Machine-learning estimates, not calculations

Calculations on a nearest-neighbor pair of tungsten on the silicon site and substitutional sodium on the silicon sublattice in 4H-SiC with ML-HSE06 yield a binding energy (positive if they attract) (Na_Si(-1) + W_Si(+1) → Na_Si–W_Si(0)) of 1.91 eV.

Calculations on the N_i defect in the first coordination shell of Fe on the Al sublattice in α-Al2O3 with ML-HSE06 yield a defect-pair binding energy for Fe_Al(+1) + N_i(+2) → Fe_Al–N_i(+3) of -0.43 eV.

Calculations on W atom at an interstitial site carrying total charge +1 in zinc-blende CdTe with ML-estimated r2SCAN yield a migration enthalpy of 0.79 eV.

Calculations on a Ge atom occupying an Y site paired with substitutional Sr on the Y sublattice in cubic Y2O3 with ML-predicted HSE06 (remark: shallow levels aren't counted) yield a depth of the +1/0 level below the CBM of 5 eV.